## amorphous Si53Mg35Ba12 oxide
ML-r²SCAN with HSE06's shift results
remark: a learned potential made the glass; this method failed a lab check
predicted optical band gap Eg from the Tauc plot: 6.12 eV

## CaYNi2Sn3 (001) (C2/m, No. 12)
ML-DFT-r2SCAN results
vacuum work function: 3.60 eV